Machine-learning estimates, not calculations

SiC (P63mc), F_Si–V_Si complex [+1], 4H by ML-r2SCAN → migration barrier 6.78 eV
monoclinic HfO2 (P21/c), Na_Hf-Ta_Hf pair by ML-estimated HSE06 (remark: shallow levels aren't counted) → location of ε(+1/0) above the valence band edge 0.67 eV
C (Fd-3m), interstitial Ga atoms in charge state 0, diamond-cubic by ML-estimated r2SCAN → migration energy 3.11 eV
silicon, O substituting for Si next to an interstitial Co atom by ML-estimated HSE06 (remark: shallow levels aren't counted) → distance of the 0/-1 level below the conduction band 0.16 eV
wurtzite AlN, complex of substitutional Ti on the Al site and the H interstitial at nearest-neighbour separation by ML-HSE06 (remark: shallow levels aren't counted) → transition level above valence band (0/-1) 4.36 eV
zinc-blende SiGe, V_Ge-Na_i complex, an ordered alloy by ML-predicted HSE06 (remark: shallow levels aren't counted) → -1/-2 thermodynamic level (from VBM) 0.76 eV
α-Al2O3, nearest-neighbor pair of a Mn atom at an interstitial site and Ge on the Al site by ML-estimated HSE06 → binding energy (positive if they attract) (Ge_Al(+1) + Mn_i(0) → Ge_Al–Mn_i(+1)) 0.66 eV
ZrO2 (P21/c), migration of interstitial arsenic, monoclinic, charge +1 by ML-estimated r2SCAN → migration enthalpy 2.69 eV